Output of a DFT surrogate for possibly hypothetical materials

ML-r2SCAN predicts that tetragonal W8Fe (space group I4/mmm) has a ρλ figure of merit along the worst transport axis of 18.4 ×10⁻¹⁶ Ω m². ML-r²SCAN+rVV10 predicts that the hexagonal BaAgP (0001)/monoclinic Te2O5 (100) interface has a dipole potential step across the interface of -4.54 eV. ML-r2SCAN gives a neutral indium vacancy defect in monoclinic NbIn4 (space group Cm) (In-rich) a net moment change of 0.00 Bohr magnetons. ML-r2SCAN predicts that Mg2MoMn8Al (space group Cm) has a heat of formation with spin-orbit effects included of 0.08 eV per atom. ML-HSE06 gives orthorhombic Rb4Ag2AsP (space group Amm2) an estimated smallest direct band-gap energy Eg,dir of 1.91 eV. ML-r2SCAN predicts that hexagonal GaCrAs (space group P6/mmm) has a DOS at the Fermi level of 0.348 per eV per atom. ML-r2SCAN predicts that orthorhombic Sr3Ag9In2 (space group Immm) has a Poisson's ratio σ of 0.350. ML-r²SCAN+rVV10 gives cubic Rb2AgEuI6 (space group Fm-3m) a cohesive energy per atom of 2.87 eV per atom. ML-r2SCAN predicts that rhombohedral TeSeO4 (space group R-3) (at 300 K) has a lattice thermal conductivity at a grain size of 100 nm of 1.94 W/(m·K). ML-r2SCAN gives monoclinic C10H10BrF6N2P (space group P21/c) a bandgap (r2SCAN, SOC not included) of 3.89 eV. ML-r²SCAN+rVV10 gives rhombohedral InAsO3 (space group R-3) (at 300 K) a Cv-weighted anharmonic phonon linewidth as % of frequency of 2.02. ML-r2SCAN predicts that orthorhombic In3IrGa (space group Pmmn) has a ρλ figure of merit along the worst transport axis of 21.7 ×10⁻¹⁶ Ω m².